# Machine-learning estimates for known or invented materials (not simulated directly)

Formula & Space group & System & Theory & Remark & Result \\
\hline
AlN (0001) covered by FeGe & - & - & ML-r2SCAN & - & interfacial energy γ 2.42 J/m² \\
Mn5P10Ru3W2O40 & P1 & - & ML-r2SCAN+U and HSE06 & - & static ε$_r$ 9.8 \\
film of Rh (111) on Mo-terminated Mo$_2$B (001) & - & - & ML-r2SCAN+rVV10 & this method failed a lab check & interfacial cleavage energy 5.85 J/m² \\
Tl$_3$AsTe$_3$ & No. 160 & - & ML-r2SCAN & - & clamped-ion permittivity ε$_∞$ computed with the r2SCAN functional 15.5 \\
ZrSe$_2$ monolayer on an Ir (100) electrode & - & - & ML-r2SCAN+rVV10 & - & unrelaxed work of separation W$_{sep}$ 1.80 J/m² \\
Cu (111) (Fm-3m) grown on InP (100) (F-43m) & - & - & ML-r2SCAN+rVV10 & this method failed a lab check & work of separation (WoS) 2.13 J/m² \\
BaSiP$_2$O$_8$ & No. 12 & - & ML-r2SCAN & without LO-TO splitting & highest phonon wavenumber at q = 0 (without LO–TO splitting) 1217 cm⁻¹ \\
crystalline NiW electrode on a-ZrO$_2$, interfacial oxygen 2 nm⁻² & - & - & ML-r2SCAN & a learned potential made the glass; this method failed a lab check & Φ$_m$,eff 4.21 eV \\
P63/mmc V2AlC(10-10) on R-3m Ba2PCl(0001) & - & - & ML-r2SCAN+rVV10 with HSE06 band edges & this method failed a lab check & barrier height Φ$_{Bn}$ 0.93 eV \\
Pb$_2$Mo$_3$SnTiO$_{14}$ & No. 2 & - & ML-r2SCAN+U and HSE06 & - & static ε$_r$ 24.7 \\
Ti$_{16}$Bi$_7$YO$_{44}$ & No. 1 & - & ML-r2SCAN & - & clamped-ion permittivity ε$_∞$ computed with the r2SCAN functional 5.90 \\
amorphous Si70Zr19Co11 oxynitride with 61% N & - & - & ML-r2SCAN+rVV10 & a learned potential made the glass & formation energy per atom (E$_{form}$) -1.80 eV/atom \\
Cu$_2$Ca$_2$O$_3$ & No. 12 & - & ML-r2SCAN & - & static ε$_r$ 9.1 \\
ordered In$_{0.2}$Al$_{0.8}$Sb & No. 44 & Co$_{In}$ & ML-r2SCAN+rVV10 with HSE06 band edges & further charges may be stable & acceptor ionization energy (0/−) 0.19 eV \\
RuCoFe$_{14}$ & No. 146 & - & ML-r2SCAN & - & shear modulus 72 GPa \\
copper aluminate spinel & - & copper vacancy migration, ion charge: 2, path: the easiest & ML-r2SCAN on a learned potential's paths & - & migration energy 0.57 eV \\